Estimates, from a fitted model

GaCoO3 datasheet
ML-estimated thermal expansion coefficient α (typ.): 8 10⁻⁶/K